Estimates, from a fitted model

Each compound, then its ML-estimated shear modulus [GPa]
AuHO2: 24
Nd3Na3H2O7: 37
GaTa4C3: 140
CrMnK3S8: 11
Eu2S3: 34
EuCu2Si1.8Ge0.2: 56
Al6P: 40
Ga4C3: 90
Hf3GeC2: 130
RuNb3C2: 130
Ta2BPt (space group P63/mmc): 120
Hf0.6Nb0.4N: 170
Sc6P5: 64
tetragonal Sm0.8Ni0.2Mn4Al8 (space group No. 139): 76
Ni1.6Mg0.4SiO4: 80
Cd2Si: 33
Hf2Cs3As5S18: 11
SeF6: 4.3
Cu0.92Au0.08: 50
Ba0.92Sb5.14Ni4Sn6.86: 43
TiBr3.88Cl0.12: 4.1
AlGaMn2: 71
Gd2BaAl2O7: 90
GaCdAgSe3: 17